Neural-network predictions (not simulated directly):

Q: What does ML-HSE06 + spin-orbit coupling give for the interface of In0.3125Ga0.6875As0.3125Sb0.6875 with Cd0.9375Hg0.0625Se grown on In0.625Al0.375As(001) (remark: this method failed a lab check)?
A: The ΔE_v (In0.3125Ga0.6875As0.3125Sb0.6875 relative to Hg0.0625Cd0.9375Se) is 1.31 eV.

Q: What does ML-HSE06 + spin-orbit coupling give for the interface of CdTe0.75S0.25 with Zn0.5625Hg0.4375Te grown on CdTe(001) (remark: this method failed a lab check)?
A: The ΔE_v (CdS0.25Te0.75 relative to Hg0.4375Zn0.5625Te) is -0.38 eV.

Task: estimate the ML-HSE06 + spin-orbit coupling result for the interface of In0.5625Ga0.4375As0.75Sb0.25 with In0.4375Al0.4375Ga0.125As grown on AlAs0.55Sb0.45(001) (remark: this method failed a lab check).
Answer: ΔE_v (In0.5625Ga0.4375As0.75Sb0.25 relative to In0.4375Al0.4375Ga0.125As) 0.56 eV

Task: estimate the ML-HSE06 + spin-orbit coupling result for the interface of In0.125Al0.25Ga0.625N with Zn0.8125Mg0.1875O grown on GaN(0001) (remark: this method failed a lab check).
Answer: ΔE_v (In0.125Al0.25Ga0.625N relative to Mg0.1875Zn0.8125O) 0.03 eV

Task: estimate the ML-HSE06 + spin-orbit coupling result for the interface of GaAs with Ge0.90625Si0.09375 grown on Si0.75Ge0.25(001) (remark: this method failed a lab check).
Answer: ΔE_v (GaAs relative to Si0.09375Ge0.90625) -0.48 eV

Q: What does ML-HSE06 + spin-orbit coupling give for the interface of CdTe with CdTe0.9375Se0.0625 grown on Hg0.625Mg0.375Te(001) (remark: this method failed a lab check)?
A: The ΔE_v (CdTe relative to CdSe0.0625Te0.9375) is 0.01 eV.

Task: estimate the ML-HSE06 + spin-orbit coupling result for the interface of In0.5Al0.125Ga0.375P with InP0.625As0.375 grown on GaAs(110) (remark: this method failed a lab check).
Answer: ΔE_v (In0.5Al0.125Ga0.375P relative to InAs0.375P0.625) -0.58 eV

Task: estimate the ML-HSE06 + spin-orbit coupling result for the interface of CdSe0.375S0.625 with Al0.1875In0.8125P grown on InP(001) (remark: this method failed a lab check).
Answer: ΔE_v (CdS0.625Se0.375 relative to In0.8125Al0.1875P) -0.57 eV

Q: What does ML-HSE06 + spin-orbit coupling give for the interface of InP with Al0.375In0.625As grown on Al0.5Ga0.5Sb(001) (remark: this method failed a lab check)?
A: The ΔE_v (InP relative to In0.625Al0.375As) is -0.17 eV.

Q: What does ML-HSE06 + spin-orbit coupling give for the interface of CdTe with Mg0.4375Hg0.5625Te grown on InSb(110) (remark: this method failed a lab check)?
A: The ΔE_v (CdTe relative to Hg0.5625Mg0.4375Te) is -0.02 eV.

Q: What does ML-HSE06 + spin-orbit coupling give for the interface of Ga0.25In0.75As with Al0.5625In0.4375As grown on InAs(001) (remark: this method failed a lab check)?
A: The ΔE_v (In0.75Ga0.25As relative to In0.4375Al0.5625As) is 0.18 eV.

Q: What does ML-HSE06 + spin-orbit coupling give for In0.125Ga0.875P/In0.25Al0.75P on InP(001) (remark: this method failed a lab check)?
A: The ΔE_v (In0.125Ga0.875P relative to In0.25Al0.75P) is 0.46 eV.

Q: What does ML-HSE06 + spin-orbit coupling give for the interface of Al0.1875In0.8125Sb with In0.6875Al0.125Ga0.1875Sb grown on GaSb(001) (remark: this method failed a lab check)?
A: The ΔE_v (In0.8125Al0.1875Sb relative to In0.6875Al0.125Ga0.1875Sb) is 0.01 eV.

Q: What does ML-HSE06 + spin-orbit coupling give for the interface of ZnSe0.125S0.875 with ZnS grown on GaAs(001) (remark: this method failed a lab check)?
A: The ΔE_v (ZnS0.875Se0.125 relative to ZnS) is 0.09 eV.

Task: estimate the ML-HSE06 + spin-orbit coupling result for the interface of Hg0.375Zn0.625S0.625Se0.375 with In0.0625Al0.3125Ga0.625P grown on GaAs(001) (remark: this method failed a lab check).
Answer: ΔE_v (Hg0.375Zn0.625S0.625Se0.375 relative to In0.0625Al0.3125Ga0.625P) -0.36 eV

Q: What does ML-HSE06 + spin-orbit coupling give for AlAs/MgSe0.5Te0.5 on Zn0.25Cd0.75Se(001) (remark: this method failed a lab check)?
A: The ΔE_v (AlAs relative to MgSe0.5Te0.5) is 0.67 eV.

Q: What does ML-HSE06 + spin-orbit coupling give for the interface of CdSe with Mg0.3125Cd0.6875Se grown on In0.3125Ga0.6875As(110) (remark: this method failed a lab check)?
A: The ΔE_v (CdSe relative to Cd0.6875Mg0.3125Se) is 0.26 eV.

Task: estimate the ML-HSE06 + spin-orbit coupling result for InAs0.3125P0.6875/GaAs0.625Sb0.375 on InP(001) (remark: this method failed a lab check).
Answer: ΔE_v (InAs0.3125P0.6875 relative to GaAs0.625Sb0.375) -0.58 eV

Q: What does ML-HSE06 + spin-orbit coupling give for Al0.9375Ga0.0625Sb/In0.875Ga0.125As0.75Sb0.25 on GaSb(001) (remark: this method failed a lab check)?
A: The ΔE_v (Al0.9375Ga0.0625Sb relative to In0.875Ga0.125As0.75Sb0.25) is -0.02 eV.

Task: estimate the ML-HSE06 + spin-orbit coupling result for the interface of InP with Zn0.8125Mg0.1875Se0.8125Te0.1875 grown on ZnS0.4Te0.6(110) (remark: this method failed a lab check).
Answer: ΔE_v (InP relative to Zn0.8125Mg0.1875Se0.8125Te0.1875) 0.40 eV

Q: What does ML-HSE06 + spin-orbit coupling give for the interface of InP0.3125As0.6875 with Al0.875Ga0.125As0.75Sb0.25 grown on GaAs(001) (remark: this method failed a lab check)?
A: The ΔE_v (InAs0.6875P0.3125 relative to Al0.875Ga0.125As0.75Sb0.25) is 0.18 eV.

Task: estimate the ML-HSE06 + spin-orbit coupling result for the interface of GaSb with Al0.1875In0.8125P grown on InAs(001) (remark: this method failed a lab check).
Answer: ΔE_v (GaSb relative to In0.8125Al0.1875P) 0.89 eV

Task: estimate the ML-HSE06 + spin-orbit coupling result for the interface of Ga0.5Al0.5N with In0.125Al0.5Ga0.375N grown on InN(10−10) (remark: this method failed a lab check).
Answer: ΔE_v (Al0.5Ga0.5N relative to In0.125Al0.5Ga0.375N) -0.01 eV

Q: What does ML-HSE06 + spin-orbit coupling give for Al0.5Ga0.5As/In0.9375Al0.0625P on InP(001) (remark: this method failed a lab check)?
A: The ΔE_v (Al0.5Ga0.5As relative to In0.9375Al0.0625P) is 0.37 eV.